These calculated values have been blurred a little, so none is exact

Co migration by the interstitial mechanism in HfZrO4 [Pc] (ordered ferroelectric, charge +3) was studied in approximate r2SCAN (remark: At the highest saddle the closed shell isn't the lowest electronic state; If the spin changes on the way, to 2 unpaired electrons, the barrier in r2SCAN in the smaller cell could be as low as 3.18 eV; If the spin changes on the way, to 4 unpaired electrons, the barrier in r2SCAN could be as low as 2.86 eV; If the spin changes on the way, to 4 unpaired electrons, the barrier in HSE06 could be as low as 2.88 eV), where its migration energy along [1 0 0] equals 3.95 eV.
Within approximate HSE06, H diffusing interstitially in 3C-CSi [F-43m, #216] (q=+1) is found to have a 3D migration energy barrier E_m of 0.27 eV.